Estimates, from a fitted model

Columns: ML-estimated hardness [GPa]; ML-estimated θ_D [K]; ML-estimated tensile modulus [GPa]; ML-estimated formation enthalpy [eV/atom]; ML-estimated shear modulus [GPa]
Nb3GeH21C15 | 1.93 308 22.1 -0.07 8.8
Pd0.96Pt0.02Bi1.02Ag0.0282Cu0.0018Se0.94S0.02 | 2.74 181 77 -0.38 27.7
LaHoZn2P2O2 | 6.5 372 129 -2.08 52
VFeCo | 5.5 440 212 -0.15 78
Cd0.9Co0.1S | 1.45 223 51 -0.72 18.4
CuAs (space group P63/mmc) | 2.35 256 74 -0.03 27.6
Mg7Ni10 | 4.06 402 126 -0.17 47.2
Ga3Ni27Se14 | 3.49 305 120 -0.32 44.4
CaV2 (space group Fd-3m) | 2.81 290 65 0.13 26.3
Ta0.22Ti0.78C | 31.2 778 494 -0.96 209
CeSiPd3 | 4.76 228 115 -0.89 40.8
NiAlPt2 | 4.17 323 237 -0.67 88
InVNiCu | 3.42 256 124 -0.09 44.9
Zr3Ni | 5.1 265 103 -0.30 36.1
Ce2Cr2B15 | 25.9 781 380 -0.51 160
TmV6Ge6 | 7.9 506 246 -0.45 101
SrLuAgS3 | 2.27 255 81 -1.81 32.0
Fe0.98Mn0.02CoNiPd (space group Fm-3m, No. 225) | 1.83 365 181 -0.09 67
Co1.22Cr0.78FeGe | 6.7 380 201 -0.19 75
MgGa3 | 2.40 270 63 -0.12 22.8
Si0.06Ga0.675Ge0.225Sn0.04 | 3.85 266 74 -0.07 27.5
SrLi2SiGe2 | 4.56 348 88 -0.44 38.7
Zn0.99Ba0.01S (space group P63mc, No. 186) | 2.05 339 85 -1.07 31.8
NiCo2 | 1.46 462 219 -0.03 83
Ni0.36Al0.04Fe0.4Cr0.2 (space group Fm-3m, No. 225) | 1.70 443 195 -0.07 74
BPt3 | 5.6 236 168 -0.19 62